Approximate values from a learned model for possibly hypothetical materials (not calculations).

| Crystal | Symmetry | Case | Theory | Remark | Result |
|---|---|---|---|---|---|
| Sc3Sb | P21/m | - | ML-r2SCAN | - | DOS at the Fermi level (SOC included) 0.646 per eV per atom |
| Sr3MgAs2O9 | P21/c | - | ML-r2SCAN | - | E_coh 5.08 eV atom⁻¹ |
| ScGaSiO5 | P-1 | - | ML-HSE06 | - | predicted energy gap including spin-orbit interaction 6.12 eV |
| amorphous indium germanium tantalum oxide (In0.67Ge0.22Ta0.11O1.72) | - | - | ML-r2SCAN+rVV10 | a learned potential made the glass | cation coordination number (mean) 5.46 |
| Ag2CuBrF6 | P-1 | - | ML-r2SCAN shifted to the HSE06 gap | - | refractive index in the long-wavelength limit 2.67 |
| PtSeS | P21/m | - | ML-r2SCAN+rVV10 | - | pressure derivative of the band gap -216 meV/GPa |
| LiYW2O8 | P2/c | at 300 K | ML-r2SCAN | - | heat-capacity-weighted mean anharmonic linewidth relative to frequency (%) 4.71 |
| CeIn4PbS8 | R3m | - | ML-r2SCAN+rVV10 | - | DOS at the Fermi level (SOC included) 0.210 per eV per atom |
| CuSiBi4 | P21/c | - | ML-r2SCAN | probably metallic, and in good metals electrons carry most of the heat | κph,min 0.337 W/m-K |
| GdLaBr6 | C2 | - | ML-r2SCAN+rVV10 shifted to the HSE06 gap | - | real refractive index (589 nm) 1.85 |
| Ca2FeV2O8(OH) | P21/m | - | ML-r2SCAN+U and HSE06 | - | maximum IR mode intensity 2587 km/mol |
| Sr2CuO2I2 | I4/mmm | - | ML-r2SCAN+rVV10 | - | maximum phonon wavenumber 510 1/cm |
| Cs6K5Rb4Al5As10 | Pm | - | ML-r2SCAN+rVV10 | - | elastic tensor component C66 9.1 GPa |
| Co5Au10Br16Cl24 | Fmmm | - | ML-r2SCAN | - | vibrational contribution to the free energy at 50 K 25.8 meV/atom |
| Ag23ZnThAs7S32 | Cm | - | ML-r2SCANh | - | mass density 4.97 g/cm3 |
| BaSnTeO6 | P312 | - | ML-r2SCANh | - | mean atomic volume 15.9 A^3/atom |
| Sr3Ga6Ni2Ir9 | R-3m | - | ML-r2SCAN | probably metallic, and in good metals electrons carry most of the heat | κph,min 0.745 W/m-K |
| Sr3ThZr2Se3S6 | Pc | - | ML-DD-r2SCANH with spin-orbit coupling | - | difference between the lowest direct and fundamental band gaps (E_dir − Eg) in DD-r2SCANH 0.020 eV |
| La2MgSi3 | Cm | - | ML-r2SCAN | - | Young's modulus 123 GPa |
| Y2Sc2BiN3 | P1 | - | ML-r2SCAN | - | minimum unscreened plasma frequency 0.94 eV |
| amorphous silicon aluminum zirconium titanium oxide (Si0.31Al0.31Zr0.24Ti0.14O1.845) | - | - | ML-r2SCAN+rVV10 | a learned potential made the glass | cation coordination number (mean) 4.85 |
| P21/c MoO2(10-1) on R-3m BaTiF6(01-12) | - | - | ML-r2SCAN+rVV10 | - | interfacial dipole 0.44 eV |
| Cr3Na5 | Cmmm | - | ML-r2SCAN | - | reflectance at the dip 45.2 % |
| C4H13InN2 | P-1 | - | ML-r2SCAN + spin-orbit coupling | - | linear spin-splitting coefficient for holes 0.0000 eV Å |